Estimates, from a fitted model

For each compound: ML-estimated bandgap [eV]; ML-estimated formation enthalpy [eV/atom]; ML-estimated electronic permittivity; ML-estimated Debye temperature [K]
K₃La₅H₂PbO₁₁ | 3.7 -2.72 3.8 300
MgBi₀.₉As₀.₁ | 0.24 -0.28 17 160
InSiN4 | 3.3 -0.23 4.7 580
Ca₀.₉₅Mg₀.₀₅CO₃ | 6.9 -2.52 2.7 500
MgEr₂O₄ | 5.8 -3.66 3.5 440
Tb6Ir0.8Se0.2Br10 | 0.75 -1.88 6.0 160
BeInGaO₄ | 4.1 -2.37 3.5 550
Ga₂Ag₂Bi₂S₃Cl₈ | 2.3 -0.91 4.7 170